# Estimates from a network trained on simulations for real and hypothetical materials (not first-principles results)

KS4TaTl2 (#2)
functional: ML-r2SCAN and r2SCAN+rVV10
electronic dielectric constant: 5.29

junction between GaAs1−xSbx (x = 0.75) and In0.75Al0.1875Ga0.0625As on a (001) InP substrate
functional: ML-HSE06+SOC
remark: this method failed a lab check
ΔE_c (In0.75Al0.1875Ga0.0625As relative to GaAs0.25Sb0.75): -0.54 eV

LiU2O6 (Pnn2)
functional: ML-r2SCAN+U
bulk modulus: 112 GPa

B4C(010) (Cm)/SrSe(100) (Fm-3m)
functional: ML-r2SCAN+rVV10 with HSE06 band edges
ΔE_v (B4C relative to SrSe): 0.35 eV

Cs2NaPt3RhSe6(0001) surface (#166)
functional: ML-r2SCAN+rVV10
surface energy: 0.30 J m⁻²

amorphous Ta2O5 on monolayer WS2
functional: ML-r2SCAN with hybrid band edges
remark: a learned potential made the glass; this method failed a lab check
ΔE_c (Ta2O5 relative to WS2): 0.65 eV

amorphous La0.7Ba0.3O0.98N0.25/4H-SiC stack
functional: ML-r2SCAN with hybrid band edges
remark: a learned potential made the glass; this method failed a lab check
ΔE_c (La0.7Ba0.3O0.98N0.25 relative to 4H-SiC): -0.50 eV

Al4CO4(010) (Cmc2_1)/GaAs(110) (F-43m)
functional: ML-r2SCAN+rVV10
remark: this method failed a lab check
ideal work of separation: 0.75 J m⁻²

Ba3Sb4(20-1) surface (#12)
functional: ML-r2SCAN+rVV10
work function φ: 3.07 eV

Ca5Au3/Cd2SeTe(001) contact
functional: ML-r2SCAN with HSE06 band edges
remark: this method failed a lab check
n-type barrier height: -0.44 eV

melt-quenched amorphous strontium lanthanum oxide (Sr0.68La0.32O1.16)
functional: ML-r2SCAN+rVV10
remark: a learned potential made the glass
modulus of elasticity: 56 GPa

PdSbTe4 (P2/m)
functional: ML-r2SCAN+rVV10
formation energy: -0.18 eV per atom